At the ML model of a learned potential level, amorphous germanium-silicon-arsenic-selenium-sulfur (22 at.% Ge, 23 at.% Si, 12 at.% As, 5 at.% Se and 38 at.% S) shows a ρ_mass of 2.85 g/cm3.
At the ML-DFT-HSE06 level, monoclinic SrZn7O8 in Cm shows a predicted band gap of 2.58 eV.
According to ML-r²SCAN+rVV10, monoclinic Hg2SnS2Cl2(10-2) in P21/c (from the bulk band edges) has an E_vac − E_VBM of 5.88 eV.
According to ML-DFT-r2SCAN, rhombohedral Y4Pt2Zn in R-3m has a formation enthalpy of -0.89 eV per atom.
At the ML model of the study of a defect (r²SCAN+rVV10, against HSE06's band edges, with one trapped carrier's self-interaction removed) level, a H_i center in tetragonal GeS2 in P42/nmc (remark: further charges may be stable) shows a defect formation energy (DFE) with E_F at the center of the band gap, under defect-favoring growth conditions of 1.16 eV.
At the ML-DFT-HSE06 level, CsK3Np4C4O20 in P63/mmc shows a predicted band gap of 3.38 eV.
At the ML-r²SCAN+rVV10 with HSE06 band edges level, the TiS2/monolayer MoSSe (S side down) contact (remark: this method failed a lab check) shows an E_c − E_F at the interface of 1.40 eV.
According to ML-r²SCAN+rVV10, amorphous gallium-germanium-selenium-sulfur (7 at.% Ga, 24 at.% Ge, 64 at.% Se and 5 at.% S) (remark: a learned potential made the glass) has a formation energy of -0.24 eV per atom.